Machine-learning estimates, not calculations

TaO₂(100) [P4₂/mnm] on top of Nb₃Se₄(101̄0) [P6₃/m] by ML-estimated r2SCAN+rVV10 → work of separation 1.04 J/m²
PbO(100) [Pbcm] on top of NaBiO₃(0001) [R3̄] by ML-estimated r2SCAN+rVV10 → work of separation 0.4 J/m²
Zr(0001) [P6₃/mmc] on top of PbSe(111) [Fm3̄m] by ML-estimated r2SCAN+rVV10 (remark: this method failed a lab check: work of separation) → work of separation 2.38 J/m²
CaCd₂P₂(101̄1) [P3̄m1] on top of Na₂O(111) [Fm3̄m] by ML-estimated r2SCAN+rVV10 → work of separation 0.47 J/m²